# Neural-network predictions for materials that may not exist (not simulated directly)

amorphous As62Te19Se19; ML-r²SCAN+D3 (remark: a learned potential made the glass); formation energy 0.09 eV/atom
PbZr3O4F6 in Fm-3m; ML-DFT-r2SCAN; hole mass 0.96 m_e
ZnTe(110) contacted by ZrPd3; ML-DFT-r2SCAN; interface energy 1.02 J/m²
V2Ti2AlC3 (10-10) surface in P63/mmc; ML-DFT-r2SCAN; adsorption energy of H by r2SCAN -0.59 eV